Estimated by a model fitted to DFT

surrogate r²SCAN+rVV10 gives an orthorhombic TiGe₂(010)/hexagonal Na₃As(10-10) junction (remark: this method failed a lab check: work of separation) a work of separation of 0.9 J/m².
surrogate r²SCAN+rVV10 gives Fm-3m RbF(100) on Pmn21 Te2SO7(010) a work of separation of 0.1 J/m².
surrogate r²SCAN+rVV10 predicts that P-62m TaN(10-11) on Pm-3m TmTl(110) has a work of separation of 2.6 J/m².
surrogate r²SCAN+rVV10 gives a cubic InTe(100)/tetragonal TlSe(211) junction (remark: this method failed a lab check: work of separation) a work of separation of 0.5 J/m².
surrogate r²SCAN+rVV10 predicts that a TiSi₂(111) [Fddd]/tetragonal CdAs₂(100) junction (remark: this method failed a lab check: work of separation) has a work of separation of 1 J/m².
surrogate r²SCAN+rVV10 predicts that a cubic Mg₂GeO₄(111)/rhombohedral ZrCl₂(0001) junction has a work of separation of 0.3 J/m².
surrogate r²SCAN+rVV10 gives an orthorhombic SrSn(010)/cubic BN(110) junction (remark: this method failed a lab check: work of separation) a work of separation of 0.9 J/m².
surrogate r²SCAN+rVV10 gives P42/mcm AgTaF6(001) on Immm K2PtS2(001) a work of separation of 1.1 J/m².
surrogate r²SCAN+rVV10 gives Pm-3m YZn(100) on Pm-3m LaSn3(100) a work of separation of 2.6 J/m².
surrogate r²SCAN+rVV10 gives Pm-3m Ni3Si(111) on Im-3m Fe(110) a work of separation of 4.5 J/m².
surrogate r²SCAN+rVV10 gives a tetragonal BaHCl(001)/cubic SrSe(100) junction a work of separation of 0.7 J/m².
surrogate r²SCAN+rVV10 predicts that a cubic Ca(110)/orthorhombic AlInN₂(010) [wurtzite (10-10)] junction (remark: this method failed a lab check: work of separation) has a work of separation of 2.6 J/m².
surrogate r²SCAN+rVV10 gives a trigonal Ti₆O(0001)/cubic Ni(100) junction a work of separation of 5.5 J/m².
surrogate r²SCAN+rVV10 gives a cubic PrHg(111)/hexagonal CaIn₂P₂(0001) junction (remark: this method failed a lab check: work of separation) a work of separation of 1.9 J/m².
surrogate r²SCAN+rVV10 gives an orthorhombic Rb₂Se₃(010)/tetragonal CaGeN₂(001) junction a work of separation of 0.6 J/m².
surrogate r²SCAN+rVV10 predicts that a hexagonal HfB₂(10-11)/rhombohedral PdCoO₂(01-12) junction has a work of separation of 2.8 J/m².